Estimated by a model fitted to DFT

## FeF2 (001) covered by BaNb4O6 (001)
ML-predicted r²SCAN+rVV10 results
remark: this method failed a lab check: work of separation
work of separation: 1.4 J/m²

## AgCuS (010) covered by BaPd (010)
ML-predicted r²SCAN+rVV10 results
remark: this method failed a lab check: work of separation
work of separation: 1.2 J/m²

## B-terminated Ta2B (001) (CuAl2 type) covered by Ta (110)
ML-predicted r²SCAN+rVV10 results
remark: this method has passed no lab check, and failed one on pairs that react
work of separation: 5.4 J/m²

## Pm-3n Mo3Ge(111) on P-3m1 Nd2O2Se(0001)
ML-predicted r²SCAN+rVV10 results
remark: this method failed a lab check: work of separation
work of separation: 2.2 J/m²

## CuCrO2 (1-102) covered by Ag3AsS3 (11-20)
ML-predicted r²SCAN+rVV10 results
work of separation: 1 J/m²

## Li3PO4 (101) covered by cubic SrZrO3 (100)
ML-predicted r²SCAN+rVV10 results
work of separation: 1.3 J/m²

## BaS3 (100) covered by Os (10-10)
ML-predicted r²SCAN+rVV10 results
remark: this method failed a lab check: work of separation
work of separation: 2.8 J/m²

## Lu2SiO5 (10-1) covered by RbTmO2 (0001)
ML-predicted r²SCAN+rVV10 results
work of separation: 0.4 J/m²

## SiO2 (100) (rutile structure) covered by AgMg (110)
ML-predicted r²SCAN+rVV10 results
remark: this method failed a lab check: a work of adhesion's change between two substrates
work of separation: 0.5 J/m²

## α-W (110) covered by Ni2B (110)
ML-predicted r²SCAN+rVV10 results
work of separation: 5.2 J/m²

## Bi2GeO5 (110) covered by Bi2S3 (100)
ML-predicted r²SCAN+rVV10 results
work of separation: 0.5 J/m²

## C (001) (diamond structure) covered by Cd (0001)
ML-predicted r²SCAN+rVV10 results
remark: this method failed its lab check
work of separation: 1.3 J/m²

## YB12 (110) covered by Cu6Sn5 (001)
ML-predicted r²SCAN+rVV10 results
work of separation: 2.3 J/m²

## Na2Te (110) covered by K (100)
ML-predicted r²SCAN+rVV10 results
remark: this method failed a lab check: work of separation
work of separation: 0.3 J/m²

## Rh2S3 (001) covered by SrAs (10-10)
ML-predicted r²SCAN+rVV10 results
work of separation: 2.3 J/m²

## Pm-3m TiRe(110) on P-6m2 NbN(10-10)
ML-predicted r²SCAN+rVV10 results
work of separation: 4.3 J/m²